Estimates for ideal, clean interfaces

Calculations on HgCdO2(100) with a LaPd3(100) overlayer with ML-estimated r²SCAN+rVV10 (remark: this method failed a lab check: work of separation) yield an interfacial work of separation of 2.67 J m-2.